Approximate values from a learned model for known or invented materials

* YAg6Ga2 [P4/mmm], (113) surface: ML-RPBE H adsorption energy (RPBE) 0.0 eV
* La5V3O7Se6 [Pmmn]: ML-r2SCAN meta-GGA ħω_p 0.6 eV
* amorphous (Ta2O5)0.55(TiO2)0.295(SrO)0.155: ML-r²SCAN+rVV10 (remark: a learned potential made the glass) energy of formation -3.1 eV per atom
* Pr5Tl3 [I4/m], (121) surface: ML-RPBE ΔE_CH3* (RPBE) 0.2 eV
* Pb2CaRuO6 [C2/m]: ML-r2SCAN meta-GGA formation enthalpy -1.6 eV per atom
* TbDy3Al8 [P4/nmm]: ML-PBEsol with spin–orbit coupling ρ(300 K) 27 uOhm cm
* NaSrGeRuO6 [P4/nmm], boron dopant on a germanium site (BGe), in the growth environment that most promotes this defect: ML-r²SCAN with HSE06 band edges (remark: further charges may be stable) formation energy ΔEf with the Fermi level at the center of the bandgap 2.0 eV
* Ir3Al on amorphous HfSiO4: ML-r2SCAN meta-GGA (remark: a learned potential made the glass) rigid work of separation 1.4 J/m^2
* Sn3Ge19Si4 [C2]: ML-r²SCAN+rVV10 hole effective mass mp* 0.27 m_e
* La25Zn4Sn20Ir2 [P3]: ML-r2SCAN meta-GGA G 28 GPa
* VNi2Ga–GaN(10-10) interface: ML-r²SCAN with HSE06 band edges (remark: this method failed a lab check) Schottky barrier height for electrons 0.9 eV
* amorphous Ga11Ge40Si9Se40: ML-r²SCAN+D3 (remark: a learned potential made the glass) estimated E_gap (excl. tail states) 1.4 eV
* KY(NH2)4 [C2/c]: ML-HSE06 hybrid DFT electronic contribution to the dielectric constant 2.7
* TiReAs [Fmmm], (131) surface: ML-r2SCAN meta-GGA surface energy γ 1.5 J/m^2
* VNi2Ga–Ge(111) interface: ML-r²SCAN with HSE06 band edges (remark: this method failed a lab check) Schottky barrier height for electrons 0.5 eV
* C6H4CaBr2O5 [P21/c]: ML-HSE06 hybrid DFT estimated bandgap 4.4 eV
* Ba4ZrO6 [R-3c]: ML-r2SCAN meta-GGA hole effective mass mp* 2.4 m_e
* Mg3WB7 [Cmcm], W–Mg antisite pair, charge: 0: ML-r2SCAN meta-GGA ΔE for site exchange of a nearby atom pair 2.5 eV
* TiSi3 [P-1], (111) surface: ML-r2SCAN meta-GGA surface energy γ 1.4 J/m^2
* Zn3MoO6 [C2/c], neutral oxygen-site vacancy (VO), oxygen chemical potential at its upper limit: ML-HSE06 hybrid DFT formation energy 3.7 eV
* VNiRh2 [P4/mmm], (100) surface: ML-r2SCAN meta-GGA r2SCAN-calculated hydrogen adsorption energy ΔE_H -0.8 eV
* P-3m1 PtSe2(0001) on R-3 BaSnF6(11-20), fit 3: ML-r²SCAN+rVV10 with HSE06 band edges (remark: this method failed a lab check) Schottky barrier height for electrons 1.6 eV
* Al2PAs [P-4m2], aluminum-site vacancy (VAl): ML-r²SCAN+rVV10 with HSE06 band edges (remark: further charges may be stable) E(0/1-) - E_VBM 0.8 eV
* Li4BiMnO6 [C2]: ML-DD-RSH-CAM with spin-orbit coupling estimated bandgap 3.3 eV
* Ti2SiZrAs4 [I4/mmm]: ML-r2SCAN meta-GGA G 76 GPa
* monolayer SnS2 on Co(0001): ML-r²SCAN+rVV10 unrelaxed W_sep 3.6 J/m^2
* amorphous Ge21Ga54Se25: ML-r²SCAN with HSE06's shift (remark: a learned potential made the glass; this method failed a lab check) estimated Eg (Tauc) 0.8 eV
* Ga3PO7(11-20)/tetragonal HfO2(101): ML-r²SCAN+rVV10 with HSE06 band edges valence band offset ΔEv (positive if lower in HfO2) -0.3 eV
* AlAs0.4375P0.5625/In0.0625Al0.5625Ga0.375As0.5Sb0.5 interface, pseudomorphic on GaAs(001): ML-HSE06 with spin–orbit coupling (remark: this method failed a lab check) valence band offset ΔEv (positive if lower in In0.0625Al0.5625Ga0.375As0.5Sb0.5) -1.2 eV
* K2AgU3O12 [R-3m]: ML-HSE06 hybrid DFT estimated bandgap 1.8 eV
* cubic ZnS(110)/RbTbSe2(10-14): ML-r²SCAN+rVV10 (remark: this method failed a lab check) work of separation 0.4 J/m^2
* amorphous Si0.76Ta0.24O1.965N0.103: ML-r2SCAN meta-GGA (remark: a learned potential made the glass) ΔEf -2.8 eV per atom